Properties predicted by machine learning for real and hypothetical materials.

We ran ML-DFT-HSE06 on CsLaGeS4 (P21/m) and found that its predicted min. direct gap is 3.46 eV.
We ran ML-r2SCAN+rVV10 on K2B2S5 (Cmcm) and found that its predicted min. direct gap is 2.85 eV.
When AlSrKSe3 (Cc) is calculated with ML-DFT-r2SCAN, the predicted min. direct gap is 3.22 eV.
When Fe2Sr3Si3O12 (Ia-3d) is calculated with ML-r2SCAN+U, the predicted min. direct gap is 2.76 eV.
When IrNaFr2F6 (Fm-3m) is calculated with ML-DFT-r2SCAN, the predicted min. direct gap is 2.81 eV.
We ran ML-DFT-HSE06 on BaGe2B2O8 (R-3) and found that its predicted min. direct gap is 6.30 eV.
We ran ML-DFT-HSE06 on HfLaSrSbO7 (Imma) and found that its predicted min. direct gap is 5.15 eV.
When Al2CdTeS3 (R-3m) is calculated with ML-GW (G0W0 from r2SCAN), the predicted min. direct gap is 2.62 eV.
When PbCaCo2Fe2O7 (P1) is calculated with ML-DFT-HSE06, the predicted min. direct gap is 2.26 eV.
When VBaRbS4 (Pnma) is calculated with ML-DFT-HSE06, the predicted min. direct gap is 2.40 eV.
We ran ML-DFT-r2SCAN on CaTmTa5S8 (P1) (remark: 4f levels left out) and found that its predicted min. direct gap is 0.91 eV.
When Bi5Ag6Fe3CaO16 (R3) is calculated with ML-DFT-r2SCAN, the predicted min. direct gap is 1.75 eV.